These calculated values have been blurred a little, so none is exact.

For reference, the approximate r2SCAN+rVV10 with HSE06 band edges hole barrier for the cubic Co2MnSi(111)/rhombohedral YOF(0001) interface (remark: this method failed a lab check: a barrier's change between two metals on one substrate) is 4.62 eV.
The short answer is that the approximate r2SCAN with HSE06 band edges hole barrier for diamond(110) contacted by IrGa (remark: this method failed its lab check) is about 1.01 eV.
Approximate r2SCAN+rVV10 with HSE06 band edges | the tetragonal NbAs(001)/orthorhombic CoAsS(010) interface (remark: this method failed a lab check: a barrier's change between two metals on one substrate) | hole barrier | 1.59 eV
For the α-V3S(110)/tetragonal Ba2ZrO4(001) interface (remark: this method failed a lab check: a barrier's change between two metals on one substrate), approximate r2SCAN+rVV10 with HSE06 band edges gives the hole barrier as about 4.18 eV.
For a Mo3Pt/amorphous HfSiO4 stack (remark: a learned potential made the glass; doubtful), the approximate r2SCAN with HSE06 band edges hole barrier is 4.1 eV.
Our approximate r2SCAN+rVV10 with HSE06 band edges estimate of the hole barrier for Fm-3m ThN(100) on R-3m Sb2Te3(0001) (remark: this method failed a lab check: a barrier's change between two metals on one substrate) is 0.65 eV.
Based on approximate r2SCAN+rVV10 with HSE06 band edges, the hole barrier for I41md TaP(001) on P-1 HfZrO4(001) [baddeleyite (001)] (remark: this method failed a lab check: a barrier's change between two metals on one substrate) is estimated at 3.95 eV.
The approximate r2SCAN with HSE06 band edges result for the hole barrier of Ir2Si on GaN(10-10) (remark: this method failed its lab check) is about 2.14 eV.
In the approximate r2SCAN with HSE06 band edges description of Ga2AsSb(001) contacted by TaN (remark: this method failed a lab check: a barrier's change between two contacts on one III–V crystal; this method failed a lab check: a barrier's change between two nitrides or other such compounds on Si or Ge), the hole barrier is -0.03 eV.
If you need the hole barrier for the hexagonal Cr2AlC(0001)/cubic Si(111) interface (remark: this method failed a lab check: a barrier's change between two metals on one substrate), approximate r2SCAN+rVV10 with HSE06 band edges gives about 1.09 eV.
Here the hole barrier for TiZn2 on H-terminated diamond(001) (remark: this method failed its lab check) is given by approximate r2SCAN with HSE06 band edges as about -0.22 eV.
For the tetragonal CuAl2(110)/orthorhombic SrSnO3(010) interface (remark: this method failed a lab check: a barrier's change between two metals on one substrate), approximate r2SCAN+rVV10 with HSE06 band edges gives the hole barrier as about 3.54 eV.
The short answer is that the approximate r2SCAN with HSE06 band edges hole barrier for TaNi2 on InGaP2(110) (remark: this method failed its lab check) is 1.0 eV.
